Estimated by a model fitted to DFT

estimated r2SCAN+rVV10 gives cubic RuAl (100) on top of cubic FeSi (110) (remark: this method failed a lab check: work of separation) a work of separation of 5.57 J/m². estimated r2SCAN+rVV10 gives Cmcm Ta3N5(001) on I4/mmm RbAgO(110) a work of separation of 1.59 J/m². estimated r2SCAN+rVV10 predicts that orthorhombic NiSi (011) on top of cubic CdO (100) (remark: this method failed a lab check: work of separation) has a work of separation of 2.41 J/m². estimated r2SCAN+rVV10 predicts that Pm-3m HfRu(100) on P4/mmm TaRu(110) has a work of separation of 5.34 J/m². estimated r2SCAN+rVV10 gives Be (0001)/N-ended ε-TaN-type TaN (11−21) (remark: this method has passed no lab check, and failed one on pairs that react) a work of separation of 2.71 J/m². estimated r2SCAN+rVV10 predicts that tetragonal CuAu (001) on top of tetragonal SnO2 (110) (remark: this method failed a lab check: work of separation) has a work of separation of 1.94 J/m². estimated r2SCAN+rVV10 predicts that tetragonal ZrSiSe (001) on top of cubic Al (100) has a work of separation of 0.51 J/m². estimated r2SCAN+rVV10 predicts that Fm-3m ThN(111) on P63mc GaN(0001)A (remark: this method failed a lab check: work of separation) has a work of separation of 4.27 J/m². estimated r2SCAN+rVV10 predicts that Fm-3m KI(100) on P-3m1 SrZn2As2(0001) has a work of separation of 0.35 J/m². estimated r2SCAN+rVV10 predicts that Cmcm NiB(111) on Fm-3m PtIn2(111) has a work of separation of 1.7 J/m². estimated r2SCAN+rVV10 gives cubic Ir (111) on top of W (110) (Pm-3n) a work of separation of 5.93 J/m². estimated r2SCAN+rVV10 gives hexagonal La (0001) on top of tetragonal CuGaS2 (110) (remark: this method failed a lab check: work of separation) a work of separation of 2.02 J/m². estimated r2SCAN+rVV10 gives Pm-3m ScAl3(100) on Pbca PdS2(001) (remark: this method failed a lab check: work of separation) a work of separation of 1.36 J/m². estimated r2SCAN+rVV10 predicts that tetragonal Mo5Si3 (100) on top of tetragonal NbAs (001) has a work of separation of 4.85 J/m². estimated r2SCAN+rVV10 predicts that CuZn (110)/B-ended HfB2 (0001) (remark: this method has passed no lab check, and failed one on pairs that react) has a work of separation of 3.44 J/m². estimated r2SCAN+rVV10 gives P63/mmc AgCoO2(10-10) on I-42d CuGaSe2(101) a work of separation of 0.77 J/m². estimated r2SCAN+rVV10 gives P63/mmc Ti2AlC(0001) on Fd-3m YRh2(110) a work of separation of 4.44 J/m². estimated r2SCAN+rVV10 predicts that Pbam Y4C5(010) on Pm-3m RuAl(111) has a work of separation of 4.64 J/m². estimated r2SCAN+rVV10 predicts that tetragonal Ba2Nb5O9 (001) on top of hexagonal LiO (10-12) (remark: this method failed a lab check: work of separation) has a work of separation of 2.24 J/m². estimated r2SCAN+rVV10 predicts that cubic RuAl (110) on top of cubic GaSb (110) (remark: this method failed a lab check: work of separation) has a work of separation of 2.34 J/m². estimated r2SCAN+rVV10 gives trigonal PdTe2 (0001) on top of cubic CuCl (110) (remark: this method failed a lab check: work of separation) a work of separation of 0.32 J/m². estimated r2SCAN+rVV10 gives Fe (110)/MgTiO3 (10−14) (remark: this method failed a lab check: a work of adhesion's change between two substrates) a work of separation of 1.74 J/m². estimated r2SCAN+rVV10 gives cubic TbZn (100) on top of trigonal SrZn2P2 (0001) (remark: this method failed a lab check: work of separation) a work of separation of 2.17 J/m². estimated r2SCAN+rVV10 predicts that cubic BaMoO3 (100) on top of tetragonal RuO2 (110) has a work of separation of 2.17 J/m².